indium phosphide/GaAsSb (Sb fraction 0.4375), strained to InP (001) was studied in ML-HSE06 with spin–orbit coupling (remark: this method failed a lab check), where its CBO (GaAs0.5625Sb0.4375 relative to InP) equals 0.10 eV.
GaAsP (P fraction 0.875)/AlAsP (P fraction 0.75), strained to GaAs (001) was studied in ML-HSE06 with spin–orbit coupling (remark: this method failed a lab check), where its CBO (AlAs0.25P0.75 relative to GaAs0.125P0.875) equals -0.31 eV.
GaAsP (P fraction 0.6875)/AlGaP (Al fraction 0.5), strained to GaAs0.5P0.5 (110) was studied in ML-HSE06 with spin–orbit coupling (remark: this method failed a lab check), where its CBO (Al0.5Ga0.5P relative to GaAs0.3125P0.6875) equals -0.29 eV.
Within ML-HSE06 with spin–orbit coupling, In0.0625Ga0.9375As0.9375P0.0625/In0.3125Al0.5Ga0.1875As0.625P0.375 on GaAs(001) (remark: this method failed a lab check) is found to have a CBO (In0.3125Al0.5Ga0.1875As0.625P0.375 relative to In0.0625Ga0.9375As0.9375P0.0625) of 0.31 eV.